the interface of SiGe (25% Ge) with Si₀.₃₇₅Ge₀.₅Sn₀.₁₂₅, (110) orientation, at the in-plane lattice constant of Si₀.₇₅Ge₀.₂₅ was studied in ML-HSE06+SOC (remark: this method failed a lab check), where its valence band step from Si₀.₃₇₅Ge₀.₅Sn₀.₁₂₅ to Si₀.₇₅Ge₀.₂₅ equals -0.70 eV.

Within ML-HSE06+SOC, the interface of SiGe (62.5% Ge) with InPSb (12.5% Sb), (001) orientation, at the in-plane lattice constant of Zn₀.₅₆₂₅Mg₀.₄₃₇₅S₀.₆₂₅Se₀.₃₇₅ (remark: this method failed a lab check) is found to have a valence band step from InP₀.₈₇₅Sb₀.₁₂₅ to Si₀.₃₇₅Ge₀.₆₂₅ of 0.13 eV.